Surrogate-model predictions

1. C15 HfMo2 (100)/orthorhombic AlGaN2 (100) [wurtzite (11-20)] stack: ML-estimated r2SCAN+rVV10 (remark: this method failed a lab check: work of separation) work per unit area to separate the interface into two free surfaces 3.61 J m-2
2. P63/mmc La(0001) on Fm-3m NaI(100): ML-estimated r2SCAN+rVV10 (remark: this method failed a lab check: work of separation) work per unit area to separate the interface into two free surfaces 0.45 J m-2
3. rhombohedral Sb2TeSe2 (0001)/tetragonal Sr4P2O (101) stack: ML-estimated r2SCAN+rVV10 work per unit area to separate the interface into two free surfaces 0.61 J m-2
4. cubic MgPd (111)/trigonal ZrS2 (0001) stack: ML-estimated r2SCAN+rVV10 (remark: this method failed a lab check: work of separation) work per unit area to separate the interface into two free surfaces 1.3 J m-2
5. monoclinic YTaO4 (11-1)/orthorhombic Ag2GeS3 (100) stack: ML-estimated r2SCAN+rVV10 work per unit area to separate the interface into two free surfaces 0.35 J m-2
6. P4/mmm TiAlN2(110) [rock salt (100)] on Fm-3m MgS(100): ML-estimated r2SCAN+rVV10 (remark: this method failed a lab check: work of separation) work per unit area to separate the interface into two free surfaces 0.64 J m-2
7. interface between Ni (001) and rutile-type GeO2 (100): ML-estimated r2SCAN+rVV10 (remark: this method failed a lab check: a work of adhesion's change between two substrates) reversible work per unit area to separate the interface into two free surfaces 1.56 J m-2
8. orthorhombic Pb3O4 (100)/orthorhombic Ag2BaSnS4 (001) stack: ML-estimated r2SCAN+rVV10 work per unit area to separate the interface into two free surfaces 0.39 J m-2
9. tetragonal Sn (110)/bcc Ra (110) stack: ML-estimated r2SCAN+rVV10 work per unit area to separate the interface into two free surfaces 1.57 J m-2
10. α-Pt2Si (101)/tetragonal Zr2Ni (110) stack: ML-estimated r2SCAN+rVV10 work per unit area to separate the interface into two free surfaces 4.12 J m-2
11. δ-Ni2Si (101)/bcc Mo (111) stack: ML-estimated r2SCAN+rVV10 work per unit area to separate the interface into two free surfaces 4.55 J m-2
12. hexagonal Sm (0001)/rhombohedral B13C2 (0001) stack: ML-estimated r2SCAN+rVV10 work per unit area to separate the interface into two free surfaces 3.72 J m-2